Estimates, from a fitted model

# ML-estimated electron effective mass [m₀]
In3BSb4 = 0.0335
Ba2Al4Zn3Te11 = 0.439
MgAlZn4GaO8 = 0.316
AgBr0.8Cl0.2 = 0.272
BiSeCl = 0.382
AsTeN = 0.233
P0.89Sb0.11 = 0.327
Al4Ga9N13 = 0.266